Estimated by a model fitted to DFT

Crystal	Functional	Remark	Interfacial work of separation [J m-2]
hexagonal Si3N4(10-10) with an orthorhombic CaSnO3(001) overlayer	ML-predicted r2SCAN+rVV10	-	2.33
monoclinic tungsten trioxide-type WO3(010)–AgMg(110) interface	ML-predicted r2SCAN+rVV10	this method failed a lab check: a work of adhesion's change between two substrates	1.28
cubic AlAs(110) with a sulvanite-type Cu3TaTe4(100) overlayer	ML-predicted r2SCAN+rVV10	-	0.47
rhombohedral NiS(11-20) with a cubic ScSb(100) overlayer	ML-predicted r2SCAN+rVV10	-	1.19
cubic Fe4N(100) with a D0a Cu3Al(001) overlayer	ML-predicted r2SCAN+rVV10	-	3.48
AlB2-type YbSi2(10-11) with a cubic NiAl(110) overlayer	ML-predicted r2SCAN+rVV10	-	2.01
hexagonal Sc5Ge3(0001) with a hexagonal YGa2(11-20) overlayer	ML-predicted r2SCAN+rVV10	-	2.49
cubic YH2(111) with a hexagonal Dy(10-11) overlayer	ML-predicted r2SCAN+rVV10	-	1.78